# Neural-network predictions for possibly hypothetical materials (not first-principles results)

At the ML-DFT-r2SCAN level, WAl2 (Cmc21) shows a hyperbolic spectral bandwidth Δ(ħω) of 0.000 eV.
At the ML-r2SCAN+rVV10 and r2SCAN level, C$_{10}$H$_{12}$O$_{14}$Ga$_2$ (P$\bar{1}$) shows a Fröhlich polaron constant α of conduction electrons of 6.8.